{"compound": "Fe-Zn-Ta-Si metallic glass (21 at.% Zn, 12 at.% Ta and 3 at.% Si, balance Fe)", "method": "ML-r2SCAN", "remark": "a learned potential made the glass; the modulus is about 15% above a fully relaxed glass's", "Young's modulus [GPa]": 132}
{"compound": "amorphous Ge4As10Si86", "method": "ML-r2SCAN+rVV10", "remark": "a learned potential made the glass", "Young's modulus [GPa]": 92}